According to ML-r2SCAN with HSE06 band edges, a substitutional strontium impurity at the lutetium site in tetragonal LuTaO4 (I4_1/a, No. 88) (under the most favorable growth conditions for the defect) (remark: further charges may be stable) has a defect formation energy E^f for a mid-gap Fermi level of -0.04 eV.

According to ML-r2SCAN, orthorhombic TiTeF8 (P2_12_12_1, No. 19) has a r2SCAN electronic dielectric constant of 2.58.

According to ML-r2SCAN, the GaP(100)/VB interface has an interface energy E_int of 1.83 J/m2.

At the ML-r2SCAN+rVV10 level, amorphous Si58Al28Ca14 oxide (remark: a learned potential made the glass) shows a formation energy of -3.10 eV per atom.